# Surrogate-model predictions for materials that may not exist

According to ML-r²SCAN, FrNa2Au3 [P4/mmm] has an effective hole mass along the crystallographic c axis of 0.46 m_e. According to ML-r²SCAN+rVV10, CsKAl2Cl8 [R-3] has an effective hole mass along the crystallographic c axis of 13.7 m_e.